Surrogate-model predictions

Q: What does ML-predicted HSE06 give for the first-neighbour pair formed by an empty O lattice site and one As atom in place of a host Al atom in alpha-Al2O3 (R-3c)?
A: The complex binding energy, As_Al(-1) + v_O(0) → As_Al–v_O(-1) is 2.3 eV.

Task: estimate the ML-HSE06 result for the nearest-neighbour configuration of Sc substituting for Si and substitutional Si on the Hf site in hafnon, HfSiO4 (remark: shallow levels aren't counted).
Answer: E(+2/+1) − E_VBM 0.33 eV

Task: estimate the estimated HSE06 result for a nearest-neighbor pair of a Ga_Zr substitution and substitutional Cd on the Zr sublattice in monoclinic ZrO2 (P21/c) (remark: shallow levels aren't counted).
Answer: 0/-1 ionization level above the VBM 0.93 eV

Task: estimate the estimated r2SCAN result for Mn on Zn moving with a neighbouring V_Zn with charge +3 in ZnO (P63mc) (wurtzite).
Answer: hopping barrier for long-range diffusion 1.97 eV